{"formula": "Zr(0001) on BeAl2O4(101) (olivine structure)", "xc": "ML-r2SCAN+rVV10 with HSE06 band edges", "Schottky barrier height for electrons [eV]": 3.7}
{"formula": "CuZn(110) coating on rutile-type SiO₂(110)", "xc": "ML-r2SCAN+rVV10 with HSE06 band edges", "Schottky barrier height for electrons [eV]": 3.3}